Estimates, from a fitted model

# ML-estimated conduction-band effective mass [m₀]; ML-estimated polycrystalline Young's modulus [GPa]; ML-estimated bulk modulus [gigapascals]; ML-estimated volume per atom [Å³]; ML-estimated band gap E_g [electron-volts]
zinc silicide (Zn2Si) (Fm-3m, no. 225): 0.294 121 77 17.27 0.9
praseodymium scandium sulfide (PrSc3S6) (P21/m, no. 11): 0.83 98 82 21.0 1.9
ClNO3Sr: 5.0 39.9 36.6 15.77 4.4
Ba3.6Ca0.4As2.6: 0.490 42.8 33.7 35.6 1.1
Ba3N2 (tribarium dinitride): 0.378 35.7 36.7 27.6 0.8
calcium thulium selenide (CaTm2Se4): 0.52 69 59 26.5 2.4
Cd0.85Sr0.3Fe1.7Sn0.15O4 (Fd-3m, no. 227): 8.5 152 164 11.79 2.0
GeMg4P8Si3: 0.376 89 78 21.0 2.1
cadmium silicide (Cd2Si): 0.155 83 63 21.9 0.51
MgSnP0.6As1.4: 0.101 63 57 26.4 1.4
cerium hafnium ruthenium oxide (CeHfRuO6): 12.1 171 161 12.61 1.4
SbTeBr: 0.266 28.6 22.9 31.8 1.4
KTaSe2O7: 1.41 57 29.4 15.62 4.5
ReF4 (rhenium(IV) fluoride): 11.2 46.8 29.3 13.35 2.4
zinc gallium iron oxide (Zn2GaFeO5): 6.9 172 169 10.82 2.3
BrSeTb: 0.77 40.4 27.6 30.4 2.8
InTeCl: 0.54 26.3 21.2 31.7 2.4
Zr0.09Ti0.36Cd1.45In1.1O4: 0.264 143 158 12.69 3.2
lead tin oxide (Pb0.31Sn0.69O): 0.361 60 31.5 18.46 1.1
Rb0.3Cs0.7Br: 0.359 20.5 15.5 39.8 6.9
zinc cadmium selenide (Zn1.79Cd2.21Se4): 0.122 55 57 25.6 2.1
Ag3SbO4: 0.400 51 92 14.04 1.4
InSb0.99N0.01: 0.0143 54 47.5 33.9 0.13
ytterbium thallium platinum selenide (YbTl3Pt3Se6): 0.88 43.3 44.1 24.2 0.66
As2BeSi: 0.378 142 87 18.75 1.7
indium nitride (InN2): 0.316 212 165 11.79 1.6
KCrCdSb3: 0.443 35.8 29.7 29.7 0.19
C2Hg2OS2: 1.17 19.6 16.5 20.6 2.3
zinc beryllium telluride (ZnBeTe2) (I-42d, no. 122): 0.404 79 56 25.0 2.7
beryllium tin arsenide (BeSnAs2): 0.283 103 70 21.8 1.2
Cd1.15In1.7Sn0.15O3.88S0.12: 0.217 129 151 13.52 3.1